- crystalline Nb3CuN4 on amorphous ZrO2: ML-DFT-r2SCAN (remark: a learned potential made the glass) unrelaxed work of separation 2.00 J/m^2
- IrInH$_{6}$ [C2], (110) surface plane: an ML model of the study of adsorption in HSE06+D4 (starting from r2SCAN's structures) HSE06-D4 adsorption energy of NH$_{3}$ -0.89 eV
- C$_{3}$H$_{9}$Ge$_{9}$O$_{2}$ [P2$_{1}$]: ML-r2SCAN+rVV10 hole effective mass m$_{p}$* 1.80 m_e
- triclinic HfZrO$_{4}$ (001) [baddeleyite (001)]/Ca$_{2}$SiO$_{4}$ (010) heterojunction, fit 2: ML-r2SCAN+rVV10 with HSE06 band edges valence band offset of HfZrO$_{4}$ with respect to Ca$_{2}$SiO$_{4}$ -0.16 eV
- MgCdGe$_{2}$P$_{4}$ [I$\bar{4}$], 300 K: ML-DFT-r2SCAN lattice thermal conductivity κ$_{pure}$ of isotopically pure material 14.9 W/m·K
- AcSiTe$_{3}$ [R$\bar{3}$]: ML-r2SCAN+rVV10 shear modulus 9.8 GPa
- Zr$_{2}$GaTe [Cmcm]: ML-DFT-r2SCAN electrical resistivity at 300 K 49 μΩ cm
- Ba$_{3}$Ge$_{6}$O$_{12}$C$_{2}$ [P$\bar{3}$], (20$\bar{2}$1) surface plane, from the bulk band edges: ML-DFT-HSE06 VBM depth below vacuum 6.28 eV
- C$_{20}$H$_{14}$F$_{4}$O$_{4}$ [Cmcm]: ML-r2SCAN+rVV10 hole effective mass m$_{p}$* 6.0 m_e
- PtZn on GaSb(001): ML-DFT-r2SCAN interface energy per unit area 0.58 J/m^2
- R-3m SrSn2As2(0001) on F-43m GaAs(110): ML-r2SCAN+rVV10 with HSE06 band edges (remark: this method failed a lab check) barrier height Φ$_{Bn}$ 0.53 eV
- Li2ReOs [Fm-3m], (110) surface: ML-DFT-r2SCAN work function 3.67 eV
- Cu$_{2}$ScGaO$_{4}$ [P$\bar{3}$m1], vanadium-on-Sc substitution: ML-r2SCAN with HSE06 band edges (remark: further charges may be stable) charge-state transition level (0/1-) referenced to the VBM 2.40 eV
- WC on BeTe(001): ML-DFT-r2SCAN interface energy per unit area 2.83 J/m^2
- melt-quenched amorphous 63.7SiO$_{2}$-20.6Ga$_{2}$O$_{3}$-11.2HfO$_{2}$-4.4P$_{2}$O$_{5}$ (mol%): ML-r2SCAN with HSE06's shift (remark: a learned potential made the glass; this method failed a lab check) estimated optical band gap (Tauc) 5.38 eV
- Cu$_{2}$RuTe$_{4}$ [P$\bar{1}$]: ML-r2SCAN+rVV10 estimated E$_{gap}$ 0.00 eV